Estimates for ideal, clean interfaces

formula	method	remark	W_sep [J/m²]
Pm-3m YPt3(110) on P-3m1 Cs2PtC2(10-10)	ML-r2SCAN+rVV10	this method failed a lab check: work of separation	0.85
Cu(111) on SrGa4(103)	ML-r2SCAN+rVV10	-	2.19
Pm-3m TiRu(100) on I4/mmm Sr2ZnN2(001)	ML-r2SCAN+rVV10	this method failed a lab check: work of separation	2.02
Sr(111) on WB(110)	ML-r2SCAN+rVV10	this method has passed no lab check, and failed one on pairs that react	2.1
MnPt(001) on Sb2Se3(101)	ML-r2SCAN+rVV10	this method failed a lab check: work of separation	1.97
As(0001) on Zr5Al3C(10-10)	ML-r2SCAN+rVV10	-	2
CaSnF6(01-12) on Cu2O(111)	ML-r2SCAN+rVV10	-	0.7
TaO2(101) on FeAl6(001)	ML-r2SCAN+rVV10	-	1.83
Fd-3m LaMg2(100) on P6/mmm AlB2(10-11)	ML-r2SCAN+rVV10	-	2.32
Ti6O(0001) on CaSb2O6(11-20)	ML-r2SCAN+rVV10	this method failed a lab check: work of separation	5.85
TiN(100) on AlP(110)	ML-r2SCAN+rVV10	this method failed a lab check: work of separation	0.79
NbP(101) on Pd(100)	ML-r2SCAN+rVV10	-	4.11